Estimates for ideal, clean interfaces

| crystal | method | remark | W_sep [J m⁻²] |
|---|---|---|---|
| Pt₅Se₄ (001) deposited on CdTe (110) | ML-r²SCAN+rVV10 | this method failed a lab check: work of separation | 0.77 |
| Fd-3m LaRu2(110) on P6/mmm LaCu2(0001) | ML-r²SCAN+rVV10 | - | 3.36 |
| DyH₂ (110) deposited on HoTl (111) | ML-r²SCAN+rVV10 | - | 1.51 |
| Ca (111)–Li₂O (110) interface | ML-r²SCAN+rVV10 | this method failed a lab check: a work of adhesion's change between two substrates | 0.88 |